Machine-learning estimates, not calculations

Calculations on LuPd(110)/Mg(10-10) with surrogate r²SCAN+rVV10 yield a work of separation of 1.73 J/m².

Calculations on Cd(0001)/Ru2Si(001) with surrogate r²SCAN+rVV10 yield a work of separation of 2.14 J/m².

Calculations on Ni2B(110)/CsPbF3(100) with surrogate r²SCAN+rVV10 (remark: this method failed a lab check: work of separation) yield a work of separation of 1.08 J/m².

With surrogate r²SCAN+rVV10, we obtain for Rh(001) on W-ended WC(0001) (tungsten carbide structure) (remark: this method has passed no lab check, and failed one on pairs that react) a work of separation of 6.04 J/m².

Calculations on Cr(110) on LaInO3(100) (orthorhombic perovskite structure) with surrogate r²SCAN+rVV10 (remark: this method failed a lab check: a work of adhesion's change between two substrates) yield a work of separation of 2.83 J/m².

Calculations on CuInSe2(101)/TlSe(100) with surrogate r²SCAN+rVV10 yield a work of separation of 0.48 J/m².

With surrogate r²SCAN+rVV10, we obtain for Ru(10-10)/VNi3(001) a work of separation of 5.76 J/m².

Calculations on Sb2Te2Se(0001)/MnS(100) with surrogate r²SCAN+rVV10 yield a work of separation of 0.39 J/m².

With surrogate r²SCAN+rVV10, we obtain for LaMg3(110)/CaCd2P2(0001) (remark: this method failed a lab check: work of separation) a work of separation of 1.35 J/m².

Calculations on hexagonal NbN(10-11)/BiS2(110) with surrogate r²SCAN+rVV10 (remark: this method failed a lab check: work of separation) yield a work of separation of 3.47 J/m².

With surrogate r²SCAN+rVV10, we obtain for Li(110) in contact with Mo-terminated Mo3Si(001) (remark: this method has passed no lab check, and failed one on pairs that react) a work of separation of 2.12 J/m².

With surrogate r²SCAN+rVV10, we obtain for CsF(100)/InPO4(112) a work of separation of 0.54 J/m².

With surrogate r²SCAN+rVV10, we obtain for Pt(100)/Pd20Te7(11-20) a work of separation of 3.08 J/m².

With surrogate r²SCAN+rVV10, we obtain for Pm-3m ThRh3(111) on Im-3m V(100) a work of separation of 4.39 J/m².

Calculations on Mg2Sn(110)/Tl2PtCl6(100) with surrogate r²SCAN+rVV10 yield a work of separation of 0.78 J/m².

Calculations on CuSbS2(001)/RbGeI3(100) with surrogate r²SCAN+rVV10 yield a work of separation of 0.31 J/m².